Compound & Symmetry & Case & Functional & Energy cost of swapping two nearby atoms [eV] \\
\hline
NiSbSe & Pmn21 & Sb and Ni on each other's sites, charge: 0 & ML-r²SCAN & 2.7 \\
orthorhombic Se2 Si1 Te2 & Pca2$_1$ & paired Si-on-Te and Te-on-Si antisites, charge: 0 & ML-r2SCAN+rVV10 & 2.6 \\
monoclinic Pd3 Se4 & C2/m & paired Pd-on-Se and Se-on-Pd antisites, charge: 0 & ML-r²SCAN & 1.7 \\
Ta2O3I4 & C2/m & Ta and I on each other's sites, charge: 0 & ML-r²SCAN & 6.6 \\
orthorhombic O6 Pd1 Pt2 Zn1 & Cmmm & paired Pt-on-Zn and Zn-on-Pt antisites, charge: 0 & ML-r²SCAN & 1.4 \\
cubic Cr2 V1 & Fd$\bar{3}$m & paired Cr-on-V and V-on-Cr antisites, charge: 0 & ML-r²SCAN & 0.8 \\
Pr3Pd6Lu5 & Pmmn & Pd and Lu on each other's sites, charge: 0 & ML-r²SCAN & 2.0 \\
Y3BiO3 & C2/m & Bi and Y on each other's sites, charge: 0 & ML-r²SCAN & 6.1 \\
orthorhombic P2 Sc3 & Pnma & paired Sc-on-P and P-on-Sc antisites, charge: 0 & ML-r²SCAN & 5.5 \\
AlN & P63mc & Al and N on each other's sites, charge: 0 & ML-r²SCAN & 14.9 \\
rhombohedral Hf1 O12 S3 Zn1 & R3c & paired Hf-on-S and S-on-Hf antisites, charge: 0 & ML-r²SCAN & 3.7 \\
hexagonal Hf1 Pd3 Ta1 & P$\bar{6}$m2 & paired Pd-on-Ta and Ta-on-Pd antisites, charge: 0 & ML-r²SCAN & 1.2 \\